The following values are all machine-learning estimates of the named functional's results, rather than calculations or measurements. Some random noise has been added.

For the segregation energy (minimum dopant energy over interface sites minus its energy within the semiconductor) for sulfur substituting for Si at the interface that SiGe(110) forms with La (remark: an idealized interface), the ML-predicted DFT-r2SCAN value is about -3.7 eV.
[ML-predicted DFT-r2SCAN] The segregation energy (minimum dopant energy over interface sites minus its energy within the semiconductor) for a single vanadium interstitial at the interface of Si(111) with an overlayer of LaGe (remark: an idealized interface) is -1.0 eV.
ML-predicted DFT-r2SCAN best-site segregation energy for an interface between ZrSi and Si(110) containing an interstitial chromium atom (remark: an idealized interface): -2.4 eV.
Next is an interface between Ti and Si(110) containing interstitial vanadium (remark: an idealized interface), where ML-predicted DFT-r2SCAN puts the segregation energy (minimum dopant energy over interface sites minus its energy within the semiconductor) at about -3.7 eV.
The ML-predicted DFT-r2SCAN prediction for the interface segregation energy (lowest-energy interface site minus semiconductor bulk site) of substitutional germanium at the interface that Si(100) forms with Sc0.9Hf0.1O1.55 (remark: an idealized interface; a learned potential made the glass) is about 0.0 eV.
For reference, the ML-predicted DFT-r2SCAN segregation energy (dopant energy at the best interface site minus that inside the semiconductor) for a single tin atom replacing Si at the interface that Si(110) forms with PtSn4 (relaxed from COD 1522862) (remark: an idealized interface) is -0.8 eV.
For substitutional bismuth on the Si site placed at the Mo2C-on-SiGe(100) interface (remark: an idealized interface), we find the ML-predicted DFT-r2SCAN best-site segregation energy (interface minus semiconductor interior) to be -0.9 eV.
Within the ML-predicted DFT-r2SCAN approximation, the bulk-to-interface segregation energy for carbon occupying one Si site at the interface of SiGe(110) with an overlayer of PdCu3 (remark: an idealized interface) takes the value -0.55 eV.
Note that the ML-predicted DFT-r2SCAN segregation energy for a single zirconium interstitial sitting between the SiO2 film and the Si(100) surface (remark: an idealized interface; a learned potential made the glass) is -0.25 eV.
Evaluating the segregation energy (minimum dopant energy over interface sites minus its energy within the semiconductor) for an interstitial chromium atom at the plane of contact between Mo (bcc) and Si(100) (remark: an idealized interface) with ML-predicted DFT-r2SCAN gives about -2.3 eV.
Going by ML-predicted DFT-r2SCAN, the dopant segregation energy (positive if the dopant prefers the semiconductor interior to every interface site) for the N_Ge substitutional defect at the interface between MoSi2 and Ge(111) (remark: an idealized interface) should be -1.6 eV.
According to ML-predicted DFT-r2SCAN, the interfacial dopant segregation energy for the N_Si substitutional defect at the boundary between SiGe(110) and a film of CoSi2 (remark: an idealized interface) equals -0.76 eV.
We consider a single vanadium interstitial at the interface that Si(111) forms with Zr5Si3 (Mn5Si3 type) (remark: an idealized interface), for which the ML-predicted DFT-r2SCAN bulk-to-interface segregation energy is -3.4 eV.
